Estimated by a model fitted to DFT

At the surrogate HSE06 level, the (Te_O–Ge_Si) defect complex in low quartz (SiO₂) shows a binding energy (positive if they attract) (Ge_Si(0) + Te_O(+1) → Ge_Si–Te_O(+1)) of 0.74 eV.